Read every value below as a machine-learned estimate of what the stated method would give, not as a calculation or measurement. Some random noise has been added.

Next is the Zn (hcp)/SiGe(110) heterointerface hosting an extra Nb atom between lattice sites (remark: an idealized interface), where ML-r2SCAN puts the segregation energy per atom (most stable interface position minus a position inside the semiconductor) at about -2.28 eV.
For one Zn atom in place of a host Ge atom at the interface of Ge(111) with an overlayer of GdSi2 (remark: an idealized interface), the dopant segregation energy (positive if the dopant prefers the semiconductor interior to every interface site) at the ML-r2SCAN level of theory is -0.9 eV.
We consider interstitial Cr where Ca5Si3 meets Ge(001) (remark: an idealized interface), for which the ML-r2SCAN interfacial segregation energy is -1.60 eV.
In this work, the segregation energy for an interface between amorphous PrYO3 and Ge(001) containing substitutional S (remark: an idealized interface; a learned potential made the glass) at the ML-r2SCAN level is -4.03 eV.
For W at an interstitial site located at the Ge(111)/TaNi2 boundary (remark: an idealized interface), the segregation energy (minimum dopant energy over interface sites minus its energy within the semiconductor) at the ML-r2SCAN level of theory is -3.5 eV.
ML-r2SCAN solute segregation energy (energy with the dopant at its preferred interface site less that with it in the semiconductor) for an extra S atom between lattice sites where amorphous HfO2 meets Si(001) (remark: an idealized interface; a learned potential made the glass): -1.5 eV.
Property: segregation energy (energy change on moving the dopant from inside the semiconductor to its most stable interface site); system: a single Sc interstitial at the boundary between Si(111) and a film of Re (hcp) (remark: an idealized interface); ML-r2SCAN value: about -1.04 eV.
Next is the Sb_Si substitutional defect in the interfacial region of Na (bcc)/SiGe(110) (remark: an idealized interface), where ML-r2SCAN puts the interfacial segregation energy (energy at the preferred interface site, taking the semiconductor interior as zero) at -1.6 eV.
For an interstitial Ti atom at the Ge(110) face beneath a layer of Gd3Si5 (AlB2 type with ordered vacancies) (remark: an idealized interface), the ML-r2SCAN segregation energy per atom (most stable interface position minus a position inside the semiconductor) is about -3.0 eV.
